Formula; Symmetry; Theory; Minimum principal-axis bare plasma energy ħω_p,min [eV]
FeMnPt5Si; R3m, no. 160; ML-r²SCAN; 3.10